compound, space group, theory, electronic permittivity by r2SCAN
ZrSr2O4, #61, ML-r2SCAN, 3.9